Properties predicted by machine learning for possibly hypothetical materials

* AgInSi2As4 (No. 82), at 300 K: ML-r2SCAN meta-GGA lattice thermal conductivity κ_pure of isotopically pure material 4.4 W/m-K
* Al0.3125Ga0.6875As0.4375P0.5625/Zn0.3125Mg0.6875S0.875Te0.125 on a (001) ZnSe substrate: ML-HSE06+SOC (remark: this method failed a lab check) conduction-band edge of Zn0.3125Mg0.6875S0.875Te0.125 above that of Al0.3125Ga0.6875As0.4375P0.5625 0.08 eV
* Mn in Pd at 750 K: ML-r2SCAN meta-GGA ΔG_seg (bulk → GB) -0.01 eV
* GaN(10-10)/AuSn interface: ML-r2SCAN with HSE06 band edges (remark: this method failed a lab check) Schottky barrier height for electrons 1.02 eV
* Eu2GaAlO6 (No. 14): ML-HSE06 hybrid DFT heat of formation -2.86 eV atom⁻¹
* Cu(001) on TiAl-ended Ti3AlC(001) (antiperovskite structure): ML-r2SCAN+rVV10 (remark: this method failed a lab check) reversible work per unit area to separate the interface into two free surfaces 3.21 J/m^2
* Li2BiSbSe4 (No. 74): ML-r2SCAN+rVV10 shear modulus 27.7 GPa
* Sc21Zn14Ga21Ni13Ir10 (I-4m2): ML-r2SCAN meta-GGA shear modulus 60 GPa
* Mn4Cu3Ni3Ge5 (103) (No. 129): ML-r2SCAN meta-GGA surface energy per unit area 1.28 J/m^2
* zirconium (No. 194), dilute Hf impurity: ML-r2SCAN meta-GGA heat of solution with respect to the pure elemental solute 0.12 eV
* MgZrO3 (Pnma): ML-r2SCAN, quasi-harmonic to first order mean linear thermal expansion coefficient at room temperature from r2SCAN 9.3 ppm/K
* La2NbRu3Be12 (P6/mmm): ML-r2SCAN meta-GGA estimated band gap 0.00 eV
* Al0.0625Ga0.9375As0.5625Sb0.4375/In0.375Al0.625As0.75Sb0.25 on In0.25Al0.75As(001): ML-HSE06+SOC (remark: this method failed a lab check) conduction-band edge of In0.375Al0.625As0.75Sb0.25 above that of Al0.0625Ga0.9375As0.5625Sb0.4375 0.18 eV
* a-W20.4Ge6.1O73.5: ML-r2SCAN+rVV10 (remark: a learned potential made the glass) Young's modulus 38.6 GPa
* Na4PbS4 (102) (No. 114): ML-r2SCAN meta-GGA surface energy per unit area 0.32 J/m^2
* silver aluminate (No. 160): ML-r2SCAN+rVV10 estimated band gap 1.67 eV
* MgSe/GaP0.3125As0.6875 on a (001) GaAs substrate: ML-HSE06+SOC (remark: this method failed a lab check) valence-band edge of MgSe above that of GaAs0.6875P0.3125 -1.67 eV
* orthorhombic AlGaN2(100) [wurtzite (11-20)]/cubic ScPtSb(110) heterojunction: ML-r2SCAN+rVV10 with HSE06 band edges valence-band edge of AlGaN2 above that of ScPtSb -2.62 eV
* β-AlGa0.5In0.5O3/β-Ga1.5Al0.5O3 on a (010) β-In0.25Ga1.75O3 substrate: an ML model of a dielectric-dependent hybrid+SOC (remark: this method failed a lab check) conduction-band edge of β-Al0.5Ga1.5O3 above that of β-AlIn0.5Ga0.5O3 0.33 eV
* CuAu(101) on ThO2(111) (fluorite structure): ML-r2SCAN+rVV10 with HSE06 band edges Schottky barrier height for electrons 2.87 eV
* Rb2CaMg2S4 (C2/m): ML-r2SCAN+rVV10 heat of formation -1.76 eV atom⁻¹
* Zn0.3125Cd0.6875Te/In0.3125Ga0.6875As0.25Sb0.75 on InP(001): ML-HSE06+SOC (remark: this method failed a lab check) conduction-band edge of In0.3125Ga0.6875As0.25Sb0.75 above that of Zn0.3125Cd0.6875Te -0.38 eV
* Hf3HgN (No. 71): ML-r2SCAN meta-GGA heat of formation -0.85 eV atom⁻¹
* Ra2NpO5 (No. 15): ML-r2SCAN meta-GGA conduction-band effective mass 5.0 mₑ